{"compound": "Ge11MoTe8Se4", "space_group": "No. 156", "method": "ML-r2SCAN+rVV10", "shear modulus [GPa]": 25.2}
{"compound": "Fe3Zn8", "space_group": "C2/m", "method": "ML-DFT (r2SCAN)", "shear modulus [GPa]": 51}